Ca3 Ge1 Se3 Te1 (space group R3m) by ML-r2SCAN+rVV10 => mean linear thermal expansion at 300 K 14.8 ppm/K
1L-SnSe contacted by Au (111) by ML-r2SCAN+rVV10 => unrelaxed work of separation 0.89 J/m²
ZnGeP2 (space group I-42d), P on Zn's site by ML-hybrid DFT (HSE06) (remark: further charges may be stable) => transition level above valence band (+1/0) 1.17 eV
Ge1 Se8 Te1 V6 (space group P42₁2) by ML-DFT (r2SCAN) => bulk modulus 65 GPa